Q: What does ML-r²SCAN shifted to the HSE06 gap give for SiH₄YbCl₃ in R3?
A: The birefringence (λ = 589 nm) is 0.06.

Task: estimate the ML-r²SCAN+U shifted to the HSE06 gap result for CaWCl₆ in R3̄.
Answer: birefringence (λ = 589 nm) 0.06

Task: estimate the ML-r²SCAN shifted to the HSE06 gap with spin–orbit coupling result for NaTl₂TeBr₆Cl₃ in P2₁/c.
Answer: birefringence (λ = 589 nm) 0.10

Q: What does ML-r²SCAN+rVV10 shifted to the HSE06 gap give for BiMgScSe₄ in P2/m?
A: The birefringence (λ = 589 nm) is 0.4.

Q: What does ML-r²SCAN+rVV10 shifted to the HSE06 gap give for UV2S6I6 in P2/c?
A: The birefringence (λ = 589 nm) is 0.3.

Task: estimate the ML-r²SCAN+U shifted to the HSE06 gap result for Mn₂SiMoO₆ in P2₁/c.
Answer: birefringence (λ = 589 nm) 0.12

Task: estimate the ML-r²SCAN+U shifted to the HSE06 gap result for Cs₃Li₂SbCl₉ in P3̄m1.
Answer: birefringence (λ = 589 nm) 0.14

Task: estimate the ML-r²SCAN shifted to the HSE06 gap result for MgAuF5 in C2/c.
Answer: birefringence (λ = 589 nm) 0.25